{"compound": "Sr2OS", "space_group": "Pmn2_1", "method": "ML-r2SCAN+rVV10 shifted to the HSE06 gap", "optical birefringence (λ → ∞)": 0.0219}
{"compound": "GaInCuO4", "space_group": "Cmcm", "method": "ML-r2SCAN", "phonon cutoff frequency [cm⁻¹]": 731}
{"compound": "SrCrF5", "space_group": "C2/c", "system": "at 300 K", "method": "ML-r2SCAN+U", "frequency below which phonons contribute 90% of κL [cm⁻¹]": 317}
{"compound": "InMnY4", "space_group": "P4/mmm", "method": "ML-r2SCAN", "imaginary part of the interband dielectric function at 5 eV": 5.59}